{"formula": "cerium(001) coating on Si-terminated lanthanum oxyorthosilicate (010)", "xc": "ML-r2SCAN+rVV10 with HSE06 band edges", "electron Schottky barrier [eV]": 1.25}
{"formula": "Bi(0001) on LiTaO3(10−10) (lithium niobate structure)", "xc": "ML-r2SCAN+rVV10 with HSE06 band edges", "electron Schottky barrier [eV]": 1.58}
{"formula": "aluminum(111) coating on lanthanum oxyorthosilicate (100)", "xc": "ML-r2SCAN+rVV10 with HSE06 band edges", "electron Schottky barrier [eV]": 1.89}
{"formula": "CuAu(101) coating on sodium tantalate (001)", "xc": "ML-r2SCAN+rVV10 with HSE06 band edges", "electron Schottky barrier [eV]": 0.45}
{"formula": "cadmium(0001) coating on tantalum(V) nitride (011)", "xc": "ML-r2SCAN+rVV10 with HSE06 band edges", "electron Schottky barrier [eV]": -0.03}
{"formula": "nickel monoaluminide (110) coating on α-cristobalite-type silica(111)", "xc": "ML-r2SCAN+rVV10 with HSE06 band edges", "electron Schottky barrier [eV]": 4.49}
{"formula": "Sb(0001) on Sr-ended SrZrO3(101) (orthorhombic perovskite structure)", "xc": "ML-r2SCAN+rVV10 with HSE06 band edges", "electron Schottky barrier [eV]": 3.15}
{"formula": "iridium(111) coating on magnesium fluoride (110)", "xc": "ML-r2SCAN+rVV10 with HSE06 band edges", "electron Schottky barrier [eV]": 3.59}
{"formula": "titanium aluminide (101) coating on potassium bromide (110)", "xc": "ML-r2SCAN+rVV10 with HSE06 band edges", "electron Schottky barrier [eV]": 1.38}
{"formula": "silver(001) coating on Ca-terminated calcium zirconate (010)", "xc": "ML-r2SCAN+rVV10 with HSE06 band edges", "electron Schottky barrier [eV]": 2.39}
{"formula": "Ru(0001) on KBr(110) (rock salt structure)", "xc": "ML-r2SCAN+rVV10 with HSE06 band edges", "electron Schottky barrier [eV]": 2.08}
{"formula": "antimony(0001) coating on zinc gallate (001)", "xc": "ML-r2SCAN+rVV10 with HSE06 band edges", "electron Schottky barrier [eV]": 1.25}
{"formula": "thallium(0001) coating on scandium phosphate (100)", "xc": "ML-r2SCAN+rVV10 with HSE06 band edges", "electron Schottky barrier [eV]": 1.56}
{"formula": "calcium(001) coating on BaO-terminated barium zirconate (001)", "xc": "ML-r2SCAN+rVV10 with HSE06 band edges", "electron Schottky barrier [eV]": 0.21}
{"formula": "gallium(010) coating on α-silicon nitride-type silicon nitride (0001)", "xc": "ML-r2SCAN+rVV10 with HSE06 band edges", "electron Schottky barrier [eV]": 3.80}
{"formula": "copper(001) coating on thorium dioxide (110)", "xc": "ML-r2SCAN+rVV10 with HSE06 band edges", "electron Schottky barrier [eV]": 3.01}
{"formula": "nickel(111) coating on lithium chloride (110)", "xc": "ML-r2SCAN+rVV10 with HSE06 band edges", "electron Schottky barrier [eV]": 3.70}
{"formula": "lead(001) coating on α-cristobalite-type silica(001)", "xc": "ML-r2SCAN+rVV10 with HSE06 band edges", "electron Schottky barrier [eV]": 3.25}
{"formula": "cerium(001) coating on yttrium oxyfluoride (0001)", "xc": "ML-r2SCAN+rVV10 with HSE06 band edges", "electron Schottky barrier [eV]": 1.58}
{"formula": "Al3Sc(111) on Li-ended LiAlO2(101) (γ-LiAlO2 structure)", "xc": "ML-r2SCAN+rVV10 with HSE06 band edges", "electron Schottky barrier [eV]": 2.02}
{"formula": "lead(001) coating on tantalum pentoxide (110)", "xc": "ML-r2SCAN+rVV10 with HSE06 band edges", "electron Schottky barrier [eV]": 1.77}
{"formula": "beryllium(0001) coating on sodium fluoride (001)", "xc": "ML-r2SCAN+rVV10 with HSE06 band edges", "electron Schottky barrier [eV]": 5.19}
{"formula": "tantalum(110) coating on magnesium tungstate (−111)", "xc": "ML-r2SCAN+rVV10 with HSE06 band edges", "electron Schottky barrier [eV]": 0.72}
{"formula": "CuZn(110) coating on α-cristobalite-type silica(001)", "xc": "ML-r2SCAN+rVV10 with HSE06 band edges", "electron Schottky barrier [eV]": 3.36}
{"formula": "platinum(001) coating on zinc tungstate (010)", "xc": "ML-r2SCAN+rVV10 with HSE06 band edges", "electron Schottky barrier [eV]": 1.19}
{"formula": "platinum(001) coating on tungsten trioxide (−101)", "xc": "ML-r2SCAN+rVV10 with HSE06 band edges", "electron Schottky barrier [eV]": 0.11}
{"formula": "calcium(111) coating on cuprous oxide (111)", "xc": "ML-r2SCAN+rVV10 with HSE06 band edges", "electron Schottky barrier [eV]": 0.60}
{"formula": "Mo(110) on Hf-ended SrHfO3(101) (orthorhombic perovskite structure)", "xc": "ML-r2SCAN+rVV10 with HSE06 band edges", "electron Schottky barrier [eV]": 2.08}
{"formula": "potassium(110) coating on lanthanum scandate (100)", "xc": "ML-r2SCAN+rVV10 with HSE06 band edges", "electron Schottky barrier [eV]": 1.42}
{"formula": "palladium(001) coating on yttrium oxyfluoride (0001)", "xc": "ML-r2SCAN+rVV10 with HSE06 band edges", "electron Schottky barrier [eV]": 3.67}
{"formula": "ruthenium aluminide (110) coating on calcium titanate (001)", "xc": "ML-r2SCAN+rVV10 with HSE06 band edges", "electron Schottky barrier [eV]": 0.22}
{"formula": "CuZn(110) coating on Sr-terminated strontium hafnate (101)", "xc": "ML-r2SCAN+rVV10 with HSE06 band edges", "electron Schottky barrier [eV]": 2.57}